Machine-learning estimates, not calculations

We ran surrogate r2SCAN+rVV10 on MoSi2(101) grown on HfS2(0001) (remark: this method failed a lab check: work of separation) and found that its ideal work of separation is 0.43 J/m^2.
We ran surrogate r2SCAN+rVV10 on SiTe2(01-11) grown on LaOS(110) (remark: this method failed a lab check: work of separation) and found that its ideal work of separation is 0.54 J/m^2.
We ran surrogate r2SCAN+rVV10 on Pd2Ge(11-21) grown on Cu(110) and found that its ideal work of separation is 2.8 J/m^2.
When LaRh2(100) grown on LuIr2(100) is calculated with surrogate r2SCAN+rVV10, the ideal work of separation is 4.57 J/m^2.
When B6O(10-11) grown on CaGeN2(101) is calculated with surrogate r2SCAN+rVV10, the ideal work of separation is 2.62 J/m^2.
We ran surrogate r2SCAN+rVV10 on BaPd(010) grown on BeO(11-20) (remark: this method failed a lab check: work of separation) and found that its ideal work of separation is 0.6 J/m^2.
When ZrSi(001) grown on CuAl2(211) is calculated with surrogate r2SCAN+rVV10, the ideal work of separation is 2.75 J/m^2.
We ran surrogate r2SCAN+rVV10 on RbDyS2(10-14) grown on SnSe(100) [Pnma] and found that its ideal work of separation is 0.6 J/m^2.
We ran surrogate r2SCAN+rVV10 on F-43m BP(100) on P-6m2 GaSe(0001) and found that its ideal work of separation is 0.26 J/m^2.
When NdS(100) grown on Be(0001) is calculated with surrogate r2SCAN+rVV10, the ideal work of separation is 1.52 J/m^2.
We ran surrogate r2SCAN+rVV10 on Im-3m Ta(110) on P63/mmc Be(10-10) and found that its ideal work of separation is 4.84 J/m^2.
When NbAs2(20-1) grown on Ni3Sn4(20-1) is calculated with surrogate r2SCAN+rVV10, the ideal work of separation is 1.98 J/m^2.
When P6/mmm MgB2(10-11) on P63/mmc WSe2(0001) is calculated with surrogate r2SCAN+rVV10 (remark: this method failed a lab check: work of separation), the ideal work of separation is 0.58 J/m^2.
When NaH(100) grown on ZnF2(101) is calculated with surrogate r2SCAN+rVV10, the ideal work of separation is 0.77 J/m^2.
We ran surrogate r2SCAN+rVV10 on Fd-3m LuIr2(100) on Fm-3m GeTe(100) (remark: this method failed a lab check: work of separation) and found that its ideal work of separation is 2.66 J/m^2.
When PtTe(0001) grown on CaCd2As2(0001) is calculated with surrogate r2SCAN+rVV10 (remark: this method failed a lab check: work of separation), the ideal work of separation is 0.56 J/m^2.